* platinum diarsenide (PtAs2) [Pnnm, orthorhombic], T = 300 K: ML-r²SCAN monoisotopic lattice thermal conductivity 36 W m-1 K-1